Surrogate-model predictions

A complex of Br substituting for O and Y substituting for Al in corundum (Al2O3) was studied in surrogate HSE06 (remark: shallow levels aren't counted), where its energy of the +2/+1 transition above the valence band top equals 0.48 eV.
The Cu_i defect next to a single Cr interstitial in monoclinic HfO2 was studied in surrogate HSE06, where its binding energy for all-neutral constituents equals 1 eV.
A complex of Nb occupying one B site and S substituting for As at nearest-neighbour separation in zinc-blende BAs was studied in ML-estimated HSE06, where its energy gain upon Nb_B(0) + S_As(+1) → Nb_B–S_As(+1) equals 0.86 eV.
Within estimated HSE06, K on Si's site next to P on Ge's site in zinc-blende SiGe (an ordered alloy) is found to have a complex binding energy for total charge 0 of 1.52 eV.
Substitutional Al on the Ga sublattice next to a K atom occupying a Ga site in InGaZnO4 [P2/m] (an ordered alloy) was studied in estimated HSE06 (remark: shallow levels aren't counted), where its E(0/-1) − E_VBM equals 1.1 eV.
Within ML-HSE06, Nb on Ga's site next to Zr on Ga's site in zinc-blende GaP is found to have a binding energy (positive if they attract) (Nb_Ga(+2) + Zr_Ga(+1) → Nb_Ga–Zr_Ga(+3)) of -0.55 eV.
Within surrogate HSE06, an Al_Si substitution next to zinc at a silicon site in β-Si3N4 is found to have a pair binding energy at total charge -2 of -0.32 eV.
The 1NN complex of the As-on-Ce substitution with a single C atom replacing Ce in fluorite CeO2 was studied in ML-predicted HSE06, where its energy gain upon As_Ce(+2) + C_Ce(+4) → As_Ce–C_Ce(+6) equals 0.33 eV.
Nb on the Zr site beside K on the Zr site in monoclinic ZrO2 was studied in ML-HSE06, where its complex binding energy with E_F at the host's own trapped hole's level equals 0.15 eV.
Within ML-predicted HSE06, Al occupying one Si site with Nb at a site normally held by Si as its nearest neighbour in α-quartz SiO2 is found to have a binding energy (positive if they attract) (Al_Si(-1) + Nb_Si(0) → Al_Si–Nb_Si(-1)) of 0.06 eV.
Within surrogate HSE06, I on O's site next to La on Zr's site in HfZrO4 [Pc] (an ordered alloy) is found to have a binding energy (positive if they attract) (I_O(+3) + La_Zr(-1) → I_O–La_Zr(+2)) of 0.97 eV.
The Mg_Si-P_Si pair in 3C-SiC was studied in ML-predicted HSE06, where its neutral-state association energy equals 2.27 eV.
O on S's site next to interstitial Be in 2H-MoS2 [P63/mmc] was studied in ML-estimated HSE06, where its binding energy (positive if they attract) (O_S(0) + Be_i(+1) → O_S–Be_i(+1)) equals 0.43 eV.
Within estimated HSE06, a nearest-neighbor pair of a vacant Al site and Y replacing an Al atom in rhombohedral LaAlO3 is found to have a fixed-charge binding energy for Y_Al(0) + v_Al(-3) → Y_Al–v_Al(-3) of 0.26 eV.
A Na interstitial beside interstitial H in litharge-type SnO was studied in ML-predicted HSE06, where its binding energy in the neutral charge state equals -0.05 eV.
Within ML-estimated HSE06, the Re-on-La substitution as a nearest neighbour of one P atom in place of a host La atom in hexagonal La2O3 (remark: shallow levels aren't counted) is found to have a transition level above valence band (+4/+3) of 3.07 eV.